* Ga₀.₅₈Ni₀.₂B₀.₂₂ metallic glass: ML-DFT (r2SCAN) (remark: a learned potential made the glass; the modulus is about 15% above a fully relaxed glass's) E 98 GPa
* amorphous C64Al36 at 2.594 g/cm³: ML-r²SCAN+rVV10 (remark: a learned potential made the glass) E 239 GPa
* a-Ta₀.₅Nb₀.₂₆Hf₀.₂₄O₂.₃₈: ML-r²SCAN+rVV10 (remark: a learned potential made the glass) E 92 GPa
* a-Hf₀.₅₉Al₀.₃₂Si₀.₀₉O₁.₈₄: ML-r²SCAN+rVV10 (remark: a learned potential made the glass) E 145 GPa